Estimated by a model fitted to DFT

{"compound": "Pt(111) on a Ta-terminated Ta₂N(10−11) (ε-Fe2N structure) substrate", "method": "surrogate r²SCAN+rVV10", "remark": "this method has passed no lab check, and failed one on pairs that react", "work of separation [J/m²]": 5.74}